Predictions of a model fitted to DFT for known or invented materials (not first-principles results):

[ML-DFT (r2SCAN)] ZnSiAsP in I212121, (102) surface: surface energy = 0.90 J/m²